Machine-learning estimates, not calculations

theta-Al2O3 [C2/m], one Zr atom in place of a host Al atom adjacent to substitutional F on the O site
functional: ML-HSE06
neutral complex dissociation energy: 1.72 eV

diamond cubic silicon, complex formed by an interstitial Ni atom and an interstitial vanadium atom
functional: estimated DFT-HSE06
binding energy (positive if they attract) (Ni_i(0) + vanadium_i(+2) → Ni_i–vanadium_i(+2)): 0.19 eV

In2O3, Mo(In) diffusing via V(In) carrying total charge 0, bixbyite
functional: ML-predicted r2SCAN
long-range migration barrier: 3.27 eV

bulk hexagonal BN, extra Fe atom between lattice sites and an empty B lattice site side by side
functional: ML-predicted HSE06
charge-conserving binding energy for v_B(-2) + Fe_i(0) → v_B–Fe_i(-2): 4.89 eV

wurtzite GaN, complex of the Mn interstitial and substitutional Be on the Ga site at nearest-neighbour separation
functional: ML-estimated HSE06
remark: shallow levels aren't counted
location of ε(+1/0) above the valence band edge: 2.21 eV

monoclinic ZrO2 [P21/c], Ge_Zr-In_Zr pair
functional: ML-HSE06
binding energy (positive if they attract) (between neutral defects): 0.47 eV

GaP [F-43m], Ni migration by the vacancy mechanism, zinc-blende, on Ga's site, paired with a vacancy of Ga, charge -2
functional: ML-predicted r2SCAN
migration enthalpy: 2.15 eV

4H-SiC, interstitial Cu directly beside F substituting for C
functional: estimated HSE06
remark: shallow levels aren't counted
ε(+2/+1) above the valence band maximum: 1.84 eV

HfZrO4 [Pc], K substituting for Hf in the first coordination shell of a vacancy on the Hf sublattice, an ordered alloy
functional: surrogate HSE06
binding energy of the neutral pair: 2.22 eV

wurtzite ZnO, Si_i(0)
functional: surrogate r2SCAN
diffusion barrier: 0.93 eV

orthorhombic Si2N2O, As_O substitutional defect next to one Y atom in place of a host Si atom
functional: surrogate HSE06
binding energy (positive if they attract) (As_O(+1) + Y_Si(+1) → As_O–Y_Si(+2)): 3.08 eV

Ge-I, 1NN complex of the Zn-on-Ge substitution with In at a site normally held by Ge
functional: ML-estimated HSE06
energy lowering upon pairing, In_Ge(-1) + Zn_Ge(-2) → In_Ge–Zn_Ge(-3): -0.88 eV